Estimates, from a fitted model

# ML-estimated lattice parameter c [Å]; ML-estimated formation enthalpy [eV/atom]; ML-estimated Debye temperature θ_D [kelvins]; ML-estimated bulk modulus K [GPa]; ML-estimated highest zone-center phonon frequency [cm⁻¹]
CsSiNO (I4/mcm, No. 140) | 9.22 -1.91 281 51 1206
KCdBr3O6 (R3) | 12.67 -0.57 204 26.1 723
KTmO$_{2}$ (R-3m, No. 166) | 20.33 -3.14 403 88 482
Sm$_{3}$MoO$_{6}$Cl$_{3}$ (P6$_{3}$/m, No. 176) | 5.42 -3.05 341 102 758
Pr3MoNO9 (P63) | 7.77 -2.80 345 98 1133
SrPt$_{8}$ (I4/mmm, No. 139) | 5.02 -0.25 235 210 197
Ba$_{2}$As$_{0.7}$P$_{0.3}$Cl (R-3m, No. 166) | 28.58 -1.90 196 29.5 223
GdSc$_{2}$BrO$_{4}$ (P4/mmm, No. 123) | 10.94 -3.59 391 96 669
CeAlSi$_{0.08}$Ge$_{0.92}$ (I4$_{1}$md, No. 109) | 15.34 -0.72 377 83 393
MgAl3 (P63/mmc) | 5.56 -0.04 429 62 311
NaFe0.57V1.43PO12S2 (R-3c) | 16.71 -2.02 443 51 1327
Ba$_{2}$Mn$_{2}$Bi$_{2}$S (P6$_{3}$/mmc, No. 194) | 15.75 -0.95 185 38.1 312
CaH4N2 (I41/acd) | 13.77 -0.58 460 32.3 3587
Ba$_{2}$Ti$_{2}$Ca$_{2}$As$_{4}$O (I4/mmm, No. 139) | 14.83 -1.58 242 55 445
CuIn$_{0.8}$Zn$_{0.2}$Se$_{2}$ (I-42d, No. 122) | 12.25 -0.52 229 58 226
Cu(TeNb)$_{3}$ (P6$_{3}$/m, No. 176) | 4.597 -0.41 223 60 263